These calculated values have been blurred a little, so none is exact.

Note that the approximate HSE06 hybrid DFT E_bind (> 0 is attractive) for B(Si)^{-} + P(Si)^{-} ⇌ (B(Si)–P(Si))^{2-} for B on Si's site next to P on Si's site in alpha-quartz SiO2 (P3221) (remark: the host may rearrange around B_Si–P_Si(-2)) is about -0.7 eV.
Here the ΔΦ_Bn for Sb_Si at the a-Pt0.50Si0.50/Si contact (sample 2, plane 1, site 1, neighbours: 2 Pt, 2 Si) is given by approximate r²SCAN (Ansatz, on VASP's structure) as about -0.2 eV.
Applied to a pair made of Mg incorporated on the Zn sublattice and F incorporated on the O sublattice in B4 zinc oxide, approximate r2SCAN meta-GGA gives the lowest energy found relative to the nearest-neighbour configuration for defects 3.79 Å apart in charge state +1 as 0.13 eV.
With approximate r2SCAN meta-GGA, the energy to move the impurity from the main interface site to the In site in the fourth atomic layer of In0.5Ga0.5As for B in place of Al, Ga or In at the interface of In0.5Al0.5As on In0.5Ga0.5As(001) (1.44×10¹⁴ per cm²) is -0.02 eV.
We report the approximate HSE06 hybrid DFT triple donor level (3+/2+) above E_v for a pair made of Sc incorporated on the Hf sublattice and C incorporated on the O sublattice in HZO (HfZrO4) (Pc, no. 7, alloy in an ordered configuration) (remark: the host may rearrange around C_O–Sc_Hf(+3)) as about 3.2 eV.
We consider a pair made of a Li interstitial defect and a Ga antisite on the As site in cubic gallium arsenide, for which the approximate HSE06 hybrid DFT E_bind (> 0 is attractive) for neutral defects is 1.84 eV.
What does approximate r2SCAN meta-GGA give for the W_sep (unrelaxed) of a crystalline HfYN2/a-HfO2 gate stack, with 7 O/nm² at the interface (remark: a learned potential made the glass)? about 4.7 J m⁻².
This section concerns a pair made of Zn incorporated on the Al sublattice and Hf incorporated on the Al sublattice in wurtzite aluminum nitride, whose E_bind (> 0 is attractive) for neutral defects in approximate HSE06 hybrid DFT is about 5.29 eV.
The approximate r²SCAN+rVV10 with HSE06 band edges result for the VBO (film − the substrate) of Ia-3 Sc2O3 (100) deposited on P2/c InNbO4 (010) is about -0.05 eV.
We consider substitutional Al on Si site 3 of plane 4, with 4 Si nearest neighbors, in wide sample 3 of an amorphous Ti0.50Si0.50 contact to Si, for which the approximate r²SCAN (VASP, relaxed, k points: 3) impurity segregation energy from the bulk is -0.82 eV.
When aluminum substituted for germanium or silicon at the interface of Si0.5Ge0.5 grown on Si(111) (1.95 × 10¹⁴ atoms per square centimeter) (remark: the alloy is an ordered stand-in) is treated with approximate HSE06 hybrid DFT, the E(Si site, interior of Si) − E(main interface site) is 0.41 eV.
With approximate r²SCAN (VASP, on a learned potential's structure, coarse mesh), the segregation energy normalised per defect for a Σ13(510) grain boundary in W with Cl in hole 1 and Cl in hole 2 is about -3.10 eV.
The entry for a pair made of Si incorporated on the Hf sublattice and S incorporated on the O sublattice in monoclinic hafnium oxide (P21/c, no. 14) (remark: S_O–Si_Hf(+4) has rearranged away from the named sites; a level of S_O–Si_Hf may be missing) records the approximate PBE0 E_bind (> 0 is attractive) for S(O)^{4+} + Si(Hf)^{0} ⇌ (S(O)–Si(Hf))^{4+} as 3.85 eV.
